Estimates, from a fitted model

Columns: ML-estimated band gap [electron volts]; ML-estimated Debye θ [K]; ML-estimated volume per atom V₀ [Å³]; ML-estimated high-frequency dielectric constant; ML-estimated temperature of fusion [K]
Rb₃BSe₃ = 2.9 133 34 3.43 793
Zn₀.₄₈Mn₀.₅₂Ga₂Se₄ = 2.4 239 24 6.5 1267
Ca2Si0.94Ge0.06O4 = 6.5 590 13.1 2.93 2217
hexagonal CoZn₃N₃ (P6₃/m, #176) = 1.3 415 11.7 8.4 1403
CsTi0.1S1.9N6 = 2.7 186 19.2 3.28 508
cubic Ba₁.₈₅Sr₀.₁₅NF (Fm-3m, #225) = 2.0 220 23 4.52 1403
TbRbSe₄ = 1.7 203 29 6.9 1233
TlIn₂LiSe₄ = 1.8 177 26 7.3 987
YbLa₃S₆ = 1.8 283 24 7.0 1949
RbSmV2S7 = 1.4 213 24 5.9 1190
MnCeCsS₃ = 1.9 195 29 4.36 1521
Sn₃Ni₃GeF₂₂ = 5.1 350 13.0 2.09 1084
Gd₄Li₂SiTe₃O₁₀ = 2.7 307 15.7 4.86 1534
Mg₂.₉₉Ag₀.₀₁P₂ = 1.7 444 22 6.6 1739
MnCs₂H₉ = 3.4 191 16.1 2.85 553
Ba₀.₂₄Zn₀.₇₆Se = 2.7 239 25 5.8 1459
orthorhombic BiO₃Yb (Pnma, #62) = 3.2 312 14.3 5.1 1886
SnHfSe₂.₉Te₀.₁ = 0.9 183 26 10.8 1344
Ag0.6Na0.4GaGeTe4 = 0.8 165 31 9.8 813
Cd₁.₃₅Sn₀.₆₅N₂ = 0.8 341 14.8 7.4 1345
Cs₂Pt₀.₄O₀.₆Br₆ = 1.6 104 35 4.01 637
SrZrN2O8 = 4.4 367 12.8 3.06 1110
Ba₇Ge₅Te₁₅ = 1.1 151 36 7.3 1204
Cu₁.₇₆Ni₀.₂₄O = 2.4 204 12.4 6.8 1443
K₈NbAs₄.₇₅Se₀.₂₅Pb = 1.0 175 33 6.2 1041
Ti0.94V0.06AgSe2 = 0.50 204 20 13.7 1256
Sb2S5 = 1.9 207 25 8.9 681
triclinic Sb₇.₃₆As₀.₆₄Se₉S₃ (P-1, #2) = 1.3 180 26 13.7 762
Bi₁₂Ti₀.₉Ge₀.₁O₂₀ = 3.2 242 15.9 5.9 1186
Zn2NiAg2(SO)2 = 1.6 237 14.7 6.7 1263
Pt₀.₉₇S₁.₄O₀.₆ = 1.1 235 17.7 11.2 1080
KCrW₁.₉₆Mo₀.₀₄O₈ = 2.4 344 14.6 3.91 1530